A machine-learned model estimated all of the following values to approximate the stated functional; they are not calculations or measurements. Some random noise has been added.

Using ML-predicted DFT (r2SCAN), we find that the segregation energy (negative when the best interface site is more stable than a site inside the semiconductor) for interstitial Nb at an interface site in the Fe3Si/Si(111) stack (remark: an idealized interface) is -3.48 eV.
The ML-predicted DFT (r2SCAN) data give the bulk-to-interface transfer energy (dopant energy at the best interface site minus that in the semiconductor) for a single Na interstitial at an interface site in the Rh/Ge(110) stack (remark: an idealized interface) as -1.4 eV.
The value we adopt for the ML-predicted DFT (r2SCAN) minimum segregation energy (interface minus semiconductor interior, at the most favourable site) of substitutional Ga on the Si site located at the Si(111)/ErS boundary (remark: an idealized interface) is -0.55 eV.
Applied to Co at an interstitial site at the interface of SiGe(001) with an overlayer of TaRu (remark: an idealized interface), ML-predicted DFT (r2SCAN) gives the interface segregation energy as about -2.69 eV.
Evaluating the interfacial segregation energy (energy at the preferred interface site, taking the semiconductor interior as zero) for an interface between Tl and Ge(111) containing an interstitial Sc atom (remark: an idealized interface) with ML-predicted DFT (r2SCAN) gives -1.55 eV.
According to ML-predicted DFT (r2SCAN), the segregation energy per atom (most stable interface position minus a position inside the semiconductor) for the YGe/Si(111) interface with S occupying one Si site (remark: an idealized interface) equals -2.0 eV.
Here the best-site segregation energy for Ru at an interstitial site at the boundary between Si(110) and a film of V3Ge (remark: an idealized interface) is given by ML-predicted DFT (r2SCAN) as -2.59 eV.
If you need the dopant segregation energy for a single H interstitial at an interface site in the Y (hcp)/SiGe(001) stack (remark: an idealized interface), ML-predicted DFT (r2SCAN) gives -1.65 eV.
Within ML-predicted DFT (r2SCAN), the segregation energy (minimum dopant energy over interface sites minus its energy within the semiconductor) for Te at a site normally held by Si at the Si(001) face beneath a layer of a-Y0.8Al0.2O1.5 (remark: an idealized interface; a learned potential made the glass) comes to about -0.4 eV.
With the ML-predicted DFT (r2SCAN) functional, the dopant segregation energy (best interface site relative to the semiconductor interior, negative if the interface is preferred) for Ta at an interstitial site located at the SiGe(001)/Be boundary (remark: an idealized interface) works out to -2.3 eV.
Next is the Mo_i defect at the junction of Ni3Ge (Cu3Au type) and Ge(111) (remark: an idealized interface), where ML-predicted DFT (r2SCAN) puts the segregation energy (dopant energy at the best interface site minus that inside the semiconductor) at -2.92 eV.
Next is an interface between Pd5B2 (relaxed from COD 1525620) and Si(111) containing interstitial Ti (remark: an idealized interface), where ML-predicted DFT (r2SCAN) puts the segregation energy (minimum dopant energy over interface sites minus its energy within the semiconductor) at -2.1 eV.
Our ML-predicted DFT (r2SCAN) estimate of the interface segregation energy (referenced to the dopant inside the semiconductor, negative if the best interface site attracts it) for Re on Si(111) with the H_i defect at the interface (remark: an idealized interface) is -1.36 eV.
Property: best-site segregation energy (interface minus semiconductor interior); system: a single Pt interstitial at the junction of WSi2 and Ge(110) (remark: an idealized interface); ML-predicted DFT (r2SCAN) value: -2.9 eV.
Density functional theory with ML-predicted DFT (r2SCAN) puts the interfacial dopant segregation energy for Mg on a host lattice site at the plane of contact between ZrGe and Si(111) (remark: an idealized interface) at -3.18 eV.
In this work, the segregation energy (dopant energy at the best interface site minus that inside the semiconductor) for an interstitial N atom at the interface that Ge(110) forms with RhSi (remark: an idealized interface) at the ML-predicted DFT (r2SCAN) level is about -1.26 eV.
